Q: What does ML-DFT-r2SCAN give for amorphous SnGeAsSe (atomic ratio Sn:Ge:As:Se = 7:18:10:65) (remark: a learned potential made the glass)?
A: The zero-frequency dielectric constant is 10.4.